Machine-learning estimates, not calculations

Calculations on AlB2-type YbSi2(11-21) grown on orthorhombic Ag2SiO3(001) with ML-predicted r2SCAN+rVV10 (remark: this method failed a lab check: work of separation) yield an ideal work of separation (W_sep) of 2.6 J m⁻².